Predictions of a model fitted to DFT for possibly hypothetical materials (not simulated directly).

We ran ML-r2SCAN+rVV10 with HSE06 band edges on the MgAg(111) [Pm-3m]/silica(10-10) [P3₂21] interface (remark: this method failed a lab check) and found that its Ec − EF at the interface is 2.99 eV.
When P4/mmm TiAl(101) on R-3c InF3(10-14) is calculated with ML-r2SCAN+rVV10 with HSE06 band edges (remark: this method failed a lab check), the Ec − EF at the interface is 0.37 eV.
When the zinc(0001) [P6₃/mmc]/barium carbonate (100) [Pnma] interface is calculated with ML-r2SCAN+rVV10 with HSE06 band edges (remark: this method failed a lab check), the Ec − EF at the interface is 2.68 eV.
We ran ML-r2SCAN+rVV10 with HSE06 band edges on the silver(100) [Fm-3m]/lanthanum fluoride selenide (10-10) [P6₃/mmc] interface, coincidence cell 3 (remark: this method failed a lab check) and found that its Ec − EF at the interface is 0.63 eV.
When Pmmn RuB2(100) on P-3m1 La2O2Se(0001) is calculated with ML-r2SCAN+rVV10 with HSE06 band edges (remark: this method failed a lab check), the Ec − EF at the interface is 1.27 eV.
When the rhodium(100) [Fm-3m]/GST(0001) [P-3m1] interface is calculated with ML-r2SCAN+rVV10 with HSE06 band edges (remark: this method failed a lab check), the Ec − EF at the interface is 0.13 eV.
We ran ML-r2SCAN+rVV10 with HSE06 band edges on the neodymium monoselenide (100) [Fm-3m]/barium stannate (100) [Pm-3m] interface (remark: this method failed a lab check; 4f levels left out) and found that its Ec − EF at the interface is -0.87 eV.
When Pnma SrRuO3(010) on Pnma LaYO3(100) is calculated with ML-r2SCAN+rVV10 with HSE06 band edges (remark: this method failed a lab check), the Ec − EF at the interface is 3.90 eV.